Crystal; Symmetry; System; Theory; Remark; Result
La6IrO12; R-3, rhombohedral; (0001) slab, from the bulk band edges; ML-DFT-r2SCAN; -; ionization potential 5.35 eV
Pb(111)/SrF2(110) (fluorite type) interface; -; -; ML-r²SCAN+rVV10 with HSE06 band edges; -; electron barrier 3.95 eV
Ga0.0625In0.9375P/In0.125Al0.8125Ga0.0625As, (001) orientation, at the in-plane lattice constant of GaSb; -; -; ML-HSE06 + SOC; this method failed a lab check; electron barrier from the first layer into the second 0.43 eV
Cs4RbPu3O12; I4/mmm, tetragonal; -; ML-DD-RSH-CAM with spin-orbit coupling; -; predicted band gap 3.37 eV
Al0.5Ga0.5As0.5P0.5/In0.6875Al0.3125As, (001) orientation, at the in-plane lattice constant of GaAs; -; -; ML-HSE06 + SOC; this method failed a lab check; hole barrier from the first layer into the second -0.50 eV
a-(SiO2)0.857(Ta2O5)0.08(Al2O3)0.063; -; -; an ML model of a learned potential; -; density 2.89 g/cm³
Sc3Mn17B2C4; I-4m2; -; ML-DFT-r2SCAN; -; energy of formation -0.16 eV per atom
Co(0001)/single-layer MoS2; -; -; ML-r²SCAN+rVV10; -; unrelaxed work of separation 1.32 J/m²
SrZnWF7; P42/mmc, tetragonal; -; ML-r²SCAN+U; -; mean electron mass 0.55 electron masses
β-Al0.75In0.5Ga0.75O3/β-Al1.5In0.25Ga0.25O3, (001) orientation, at the in-plane lattice constant of β-Al0.75In0.25GaO3; -; -; an ML model of a dielectric-dependent hybrid + SOC; this method failed a lab check; electron barrier from the first layer into the second 0.83 eV
a-Mo21Si38H41 (1.761 g/cm3); -; -; ML-r²SCAN+rVV10; a learned potential made the glass; Young's modulus 69 GPa
Li2Ba2PAs; P-6m2, hexagonal; -; ML-r²SCAN+rVV10; -; hole mass 0.53 m_e
CoGaGe2; P-3m1; -; ML-DFT-r2SCAN; -; predicted band gap 0.00 eV
Pb2ZrTiO6; I4mm, tetragonal; -; ML-DFT-HSE06; -; predicted band gap 3.50 eV
Ba2NiPtO6; Pbcn, orthorhombic; (010) slab; ML-DFT-r2SCAN; -; ionization potential 3.83 eV
C13H14N2S; P-1, triclinic; -; ML-r²SCAN+rVV10; -; mean electron mass 5.3 electron masses
Y3PdZn5; P-62m, hexagonal; -; ML-DFT-r2SCAN; -; plasma frequency 3.68 eV
CdP2(100) on top of Ca2Ge(001); -; -; ML-r²SCAN+rVV10 with HSE06 band edges; -; valence offset (film less substrate) -1.20 eV
amorphous Ga31Se57Te12; -; -; ML-r²SCAN+rVV10; a learned potential made the glass; formation energy -0.42 eV/atom
amorphous Zn49La31Cu12Al8 oxide; -; -; ML-r²SCAN with HSE06's shift; "a learned potential made the glass; this method failed a lab check"; predicted Tauc gap 3.54 eV
Li4NiPdO6; C2, monoclinic; point defect V_O[0], O-rich; ML-r²SCAN+U; -; defect formation energy 1.77 eV
Mo(111)/PtIn2(111) interface; -; -; ML-r²SCAN+rVV10; this method failed a lab check; work of separation 2.96 J/m²
amorphous Si93Sc7 oxynitride with 12% N; -; -; an ML model of a learned potential; -; density 2.40 g/cm³
KBa3As2H; P-1; -; ML-DFT-r2SCAN; -; electronic permittivity 6.70
Sr4Sb3Te; Cmmm, orthorhombic; -; ML-PBEsol + SOC; -; resistivity at 300 K 57 μΩ cm
Sr2Mg2UGa6Pt4; P4mm; -; ML-DFT-PBEsol; -; resistivity at 300 K 44.1 μΩ cm
YOF(0001)/VB(010) interface; -; -; ML-r²SCAN+rVV10; this method failed a lab check; work of separation 1.11 J/m²
a-Al0.69Te0.15Zr0.12Ti0.04O0.727N0.619; -; -; ML-r²SCAN+rVV10; a learned potential made the glass; formation energy -2.14 eV/atom
Cd0.3125Zn0.6875Se/Zn0.875Mg0.125S0.3125Se0.6875, (001) orientation, at the in-plane lattice constant of Zn0.75Cd0.25Se; -; -; ML-HSE06 + SOC; this method failed a lab check; hole barrier from the first layer into the second 0.17 eV
Tl3CdCl5; I4/mcm, tetragonal; -; ML-r²SCAN and r²SCAN+rVV10; -; static permittivity 19.7
Zr3N2; Pmn21, orthorhombic; -; ML-DFT-PBEsol; -; energy of formation -1.58 eV per atom
Ra2AcNbO6; C2/m, monoclinic; point defect V_Ac, under the most favorable growth conditions for the defect; ML-r²SCAN with HSE06 band edges; further charges may be stable; formation energy with Fermi level in mid gap 0.27 eV